| formula | symmetry | theory | B/G |
|---|---|---|---|
| I$_3$O$_6$Pr$_3$Te | P6$_3$/m, #176 | ML-r²SCAN | 1.75 |